ML-r2SCAN+U predicts that VPt2S4 (space group C2/m) (remark: without LO-TO splitting) has an ω_max(Γ) of 393 cm⁻¹.

ML-r2SCAN gives disodium molybdate (Na2MoO4) (space group P-1) (remark: without LO-TO splitting) an ω_max(Γ) of 932 cm⁻¹.

ML-r2SCAN gives Ho2TeS2 (space group Immm) (remark: without LO-TO splitting) an ω_max(Γ) of 301 cm⁻¹.

ML-r2SCAN+U predicts that EuZn12In6Sb3Pb4O34 (space group Cm) (remark: without LO-TO splitting) has an ω_max(Γ) of 699 cm⁻¹.